Estimated by a model fitted to DFT

- Pm-3m HoTl(100) on I-42m Cu2ZnGeS4(001): ML-r2SCAN+rVV10 (remark: this method failed a lab check: work of separation) work of separation 3.29 J/m²
- titanium (0001) [P63/mmc]/potassium selenide (111) [Fm-3m] stack: ML-r2SCAN+rVV10 (remark: this method failed a lab check: work of separation) work of separation 0.72 J/m²
- Pm-3m TmAu(100) on Pnma TiB(101): ML-r2SCAN+rVV10 work of separation 3.57 J/m²
- Pm-3m CoAl(110) on P4/mmm CoPt(101): ML-r2SCAN+rVV10 work of separation 4.49 J/m²
- TiSi-terminated pentatitanium trisilicide (10−11)/nickel (001) interface: ML-r2SCAN+rVV10 (remark: this method has passed no lab check, and failed one on pairs that react) work of separation 4.36 J/m²
- CoPt (100) [P4/mmm]/FeNi (001) [P4/mmm] stack: ML-r2SCAN+rVV10 work of separation 5.32 J/m²
- cobalt distannide (101) [I4/mcm]/boron subarsenide (10-11) [R-3m] stack: ML-r2SCAN+rVV10 (remark: this method failed a lab check: work of separation) work of separation 2.89 J/m²
- lanthanum tristannide (110) [Pm-3m]/Zr2InN (10-10) [P63/mmc] stack: ML-r2SCAN+rVV10 work of separation 1.73 J/m²
- Ta2Se (001) [P4/nmm]/SrTl (110) [Pm-3m] stack: ML-r2SCAN+rVV10 work of separation 0.82 J/m²
- pentatitanium trisilicide (0001) [P63/mcm]/uranyl fluoride (0001) [R-3m] stack: ML-r2SCAN+rVV10 (remark: this method failed a lab check: work of separation) work of separation 2.27 J/m²
- NbRu (110) [P4/mmm]/potassium tetrachloropalladate(II) (111) [P4/mmm] stack: ML-r2SCAN+rVV10 (remark: this method failed a lab check: work of separation) work of separation 1.92 J/m²
- palladium (111) [Fm-3m]/RbLuSe2 (10-14) [R-3m] stack: ML-r2SCAN+rVV10 (remark: this method failed a lab check: work of separation) work of separation 1.38 J/m²
- molybdenum disulfide (0001) [R3m]/lanthanum aluminate (01-12) [R-3c] stack: ML-r2SCAN+rVV10 work of separation 0.45 J/m²
- hafnium (10-11) [P63/mmc]/Zr5Si3 (10-10) [P63/mcm] stack: ML-r2SCAN+rVV10 work of separation 3.68 J/m²
- NaTmS2 (10-14) [R-3m]/aluminum phosphide (110) [F-43m] stack: ML-r2SCAN+rVV10 work of separation 0.86 J/m²
- copper gallium diselenide (110) [I-42d]/KErS2 (0001) [R-3m] stack: ML-r2SCAN+rVV10 work of separation 0.25 J/m²
- scandium monoselenide (100) [Fm-3m]/copper vanadium selenide (100) [P-43m] stack: ML-r2SCAN+rVV10 (remark: this method failed a lab check: work of separation) work of separation 1.24 J/m²
- CuAu (110) [P4/mmm]/ditungsten carbide (101) [Pbcn] stack: ML-r2SCAN+rVV10 work of separation 3.66 J/m²
- I4/mmm TiAl3(001) on Pm-3m PbTiO3(110): ML-r2SCAN+rVV10 (remark: this method failed a lab check: work of separation) work of separation 2.22 J/m²
- Pm-3m VIr3(100) on Ibam Na3AgO2(001): ML-r2SCAN+rVV10 (remark: this method failed a lab check: work of separation) work of separation 1.99 J/m²
- NbIr3 (100) [Pm-3m]/tantalum hemicarbide (10-10) [P-3m1] stack: ML-r2SCAN+rVV10 work of separation 6.55 J/m²
- ZrRu (110) [Pm-3m]/MgAg (100) [Pm-3m] stack: ML-r2SCAN+rVV10 work of separation 2.55 J/m²
- Im-3m K(111) on C2/m TaTe2(20-1): ML-r2SCAN+rVV10 work of separation 0.96 J/m²
- tantalum hemicarbide (0001) [P-3m1]/aluminum antimonide (110) [F-43m] stack: ML-r2SCAN+rVV10 (remark: this method failed a lab check: work of separation) work of separation 2.59 J/m²